| compound | space group | functional | F_vib including zero-point energy at 50 K [meV/atom] |
|---|---|---|---|
| CoY2BaO5 | I4/mcm | ML-r2SCAN | 52.1 |
| Zr5F3As | P63/mcm | ML-r2SCAN | 38.4 |
| HgPrCs10Sb3Se12 | P1 | ML-r2SCAN | 13.0 |
| Mn2O3 (dimanganese trioxide) | Cmcm | ML-r²SCAN+rVV10 | 69.5 |
| LiVOS2 | C2/m | ML-r2SCAN | 52.6 |
| PbCo2H3P3S9 | Cm | ML-r²SCAN+U | 76.9 |
| InIr2Nb2Sb | I-42d | ML-r2SCAN | 30.2 |
| Ga7S10 | R32 | ML-r²SCAN+rVV10 | 42.3 |